Machine-learning estimates, not calculations

{"compound": "alpha-quartz SiO2", "system": "first-neighbour pair formed by one C atom in place of a host O atom and Cd occupying one Si site", "method": "ML-HSE06", "remark": "shallow levels aren't counted", "transition level above valence band (-3/-4) [eV]": 6.83}